Machine-learning estimates, not calculations

According to ML-predicted r2SCAN+rVV10, P-3m1 PtTe2(0001) on P4/mmm FePt(001) has a work of separation of 2.25 J/m².
At the ML-predicted r2SCAN+rVV10 level, Hf(10-10) [P63/mmc]/ZrC(100) [Fm-3m] shows a work of separation of 3.58 J/m².